| compound | space group | case | functional | remark | result |
|---|---|---|---|---|---|
| hexagonal Ba₃Nb₆O₂₆Si₄ | P6̄2m, hexagonal | - | ML-GW (G0W0@r²SCAN) | - | predicted band gap 4.50 eV |
| monoclinic Ba₂Br₅Rb | P2₁/c, monoclinic | - | ML-r²SCAN+rVV10 | - | bulk modulus 23.3 GPa |
| orthorhombic Ag₁₆Al₃SnZr₄ | Imm2, orthorhombic | - | ML-r²SCAN+rVV10 | - | bulk modulus 119 GPa |
| Al2Ga2HgO7 | P21/m | - | ML-r2SCAN | - | mean lattice thermal conductivity with one isotope of each element at 300 K by the Boltzmann equation in r2SCAN 7.2 W/(m K) |
| Rh3Ge | Pm-3m | (111) surface | ML-RPBE | - | adsorption energy of C by RPBE 1.86 eV |
| a-SiO₂/a-HfO₂ (oxide layer: 75% U + 25% Ta) | - | - | ML-r2SCAN | a learned potential made the glass; this method failed a lab check; the HfO2 is largely crystalline | threshold shift -0.260 V |
| monoclinic CuGaSeTe | Cc, monoclinic | Ru_{Ga} center | ML-HSE06 | further charges may be stable | transition level above valence band (0/-1) 0.78 eV |
| CdPd2Te6 | R-3 | - | ML-r²SCAN+rVV10 | - | predicted band gap 0.00 eV |
| rhombohedral Cu₄O₁₂Ta₃Zn | R3, rhombohedral | - | ML-r²SCAN+U | - | energy of formation -2.08 eV/atom |
| GeCu7Ga5 | Imm2 | - | ML-r2SCAN | - | plasma frequency 5.46 eV |
| monoclinic C₁₁H₁₁NO₅Zn | Pm, monoclinic | - | ML-HSE06 | - | predicted band gap 4.50 eV |
| melt-quenched amorphous Ge–As–Te–Se (21 at.% Ge, 30 at.% As, 14 at.% Te and 35 at.% Se) | - | - | ML-r²SCAN with HSE06's shift | a learned potential made the glass; this method failed a lab check | predicted Tauc gap 1.05 eV |